formula  symmetry  functional  remark  result
Na2BeSnS4  P-31m  ML-r²SCAN  -  modulus of rigidity 26.9 GPa
AlN(0001) covered by Ta3B4  -  ML-r²SCAN with HSE06 band edges  this method failed a lab check  n-type SBH 2.83 eV
Al4NiTe4Se3  P4/mmm  ML-r²SCAN  -  m_h* 1.16 mₑ
BiGaSe3  Pm  ML-r²SCAN+rVV10  -  modulus of rigidity 14.0 GPa
Tl2WO6  P212121  ML-r²SCAN+U, with HSE06's ε∞  -  total (electronic + ionic) dielectric constant 26.3
BiSc3Te6  Cm  ML-r²SCAN  -  clamped-ion permittivity ε_∞ computed with the r2SCAN functional 13.9
a-Y-Nb-Ta-O (cation ratio Y:Nb:Ta = 39:39:22)  -  ML-r²SCAN  a learned potential made the glass  static relative permittivity ε_r 20.5
La6Zn2C  Cmc21  ML-r²SCAN  -  estimated band-gap energy 0.00 eV
Zn2Ba  Cmcm  ML-r²SCAN  -  free-carrier plasma frequency 3.37 eV
Ca2Pd6B  P4/mmm  ML-GGA-PBEsol  -  modulus of rigidity 46.9 GPa
LiGaO2(100)–Fe(110) interface  -  ML-r²SCAN+rVV10 with HSE06 band edges  -  n-type SBH 1.44 eV
TiZr3N  Pmn21  ML-r²SCAN  -  modulus of rigidity 61 GPa